Formula  Symmetry  System  Method  Remark  Result
LaRu$_2$B$_2$  No. 70  (112) facet  ML-DFT-r2SCAN  -  adsorption energy of H by r2SCAN -1.0 eV
TaCrMn  No. 74  (011) facet  ML-DFT-r2SCAN  -  adsorption energy of OOH by r2SCAN 1.5 eV
Ag2Ga2SeS3  C2  Se on Ga's site  ML-r2SCAN with HSE06 band edges  further charges may be stable  transition level above valence band (0/-1) 1.1 eV
Ag$_2$ZnSiSe$_3$S  No. 8  F at the Se position  ML-DFT-HSE06  further charges may be stable  transition level above valence band (+1/0) 1.6 eV
AuSi  No. 198  (100) facet  ML-DFT-r2SCAN  -  work function 4.8 eV
Ag(001) on top of matlockite-type LaOBr(001)  -  -  ML-r2SCAN+rVV10  this method failed a lab check  work of separation 0.4 J/m²
Ca$_5$Al$_{18}$Zn$_{12}$Ir$_3$Rh$_2$  No. 123  -  ML-DFT-r2SCAN  -  shear modulus 52 GPa
amorphous Ga13Se87  -  -  ML-DFT-HSE06  a learned potential made the glass  estimated gap without tail states 1.9 eV
YNiSb(110)/Ta$_3$N$_5$(110)  -  -  ML-r2SCAN+rVV10  this method failed a lab check  work of separation 1.7 J/m²
GdYO$_2$  No. 166  -  ML-DFT-r2SCAN  -  estimated band gap 0.0 eV
Cd2MnO4  I41/acd  Cd migration by the vacancy mechanism, charge: 2, path: the easiest  ML-r2SCAN+U on a learned potential's paths  -  migration barrier 0.8 eV
triclinic Ag2BeLu2SeS4  P-1, #2  at 300 K  ML-DFT-r2SCAN  -  isotopically pure lattice thermal conductivity 0.9 W/(m K)
Ta$_2$Ni(110)/Cu$_3$NbS$_4$(110) Schottky contact  -  -  ML-r2SCAN+rVV10 with HSE06 band edges  this method failed a lab check  electron barrier 0.9 eV
ScPd$_2$Ge  No. 225  -  ML-DFT-r2SCAN  -  plasma frequency 4.6 eV
I4/mmm In(101) on P63/mmc Ho(10-10), fit 3  -  -  ML-r2SCAN+rVV10  this method failed a lab check  work of separation 2.3 J/m²
Sr3HfMg3Zn10Ag  I-4m2  Zn and Mg on each other's sites, charge: 0  ML-DFT-r2SCAN  -  energy to exchange two nearby atoms -0.1 eV
HfMnSiN  No. 129  -  ML-DFT-r2SCAN  -  shear modulus 102 GPa
ordered AlInZn$_{0.25}$Hg$_{0.75}$Te$_4$  No. 82  (100) facet  ML-DFT-r2SCAN  -  ionization potential 5.5 eV
Cs$_2$Ac$_2$NpS$_6$  No. 12  (10-1) facet  ML-r2SCAN+rVV10  -  surface energy 0.4 J/m²
ZnB2S4  I-4  -  ML-DFT-r2SCAN  -  shear modulus 56 GPa
ZrNb$_2$Cl$_6$  No. 2  -  ML-r2SCAN+rVV10  -  hole mass 4 m_e
FeCo$_3$  No. 194  -  ML-DFT-r2SCAN  -  plasma energy in r2SCAN 6.6 eV
Sc$_2$Ga$_{14}$Pd$_7$Se$_{28}$S$_5$  No. 12  -  ML-r2SCAN+rVV10  -  hole mass 2.6 m_e
crystalline Ir$_3$Pt/amorphous Al$_2$O$_3$ interface, interfacial oxygen 2 nm⁻²  -  -  ML-DFT-r2SCAN  a learned potential made the glass; this method failed a lab check  effective work function 5.8 eV